Surrogate-model predictions

With ML-HSE06, we obtain for B replacing a Si atom next to a Bi atom occupying a C site in 4H-SiC a binding energy associated with B_Si(0) + Bi_C(+1) → B_Si–Bi_C(+1) of 2.54 eV.
With surrogate HSE06, we obtain for Be on Si's site next to interstitial vanadium (V, which isn't a vacancy) in diamond cubic Si (Fd-3m) a binding energy (positive if they attract) (Fermi level at mid-gap) of 1.9 eV.